Crystal; Space group; Functional; Remark; Highest zone-center phonon [cm-1]
V3Cr2Fe5Te9Se6; P-1; ML-r2SCAN+rVV10; without LO-TO splitting; 290